Estimated by a model fitted to DFT

Formula, Method, Remark, Work of separation [J/m²]
film of Pm-3m YMg(100) on Fm-3m Co2MnSi(211), estimated r2SCAN+rVV10, -, 3.39
film of Pm-3m SrTl(111) on R-3 MgTiO3(01-12), estimated r2SCAN+rVV10, this method failed a lab check: work of separation, 1.07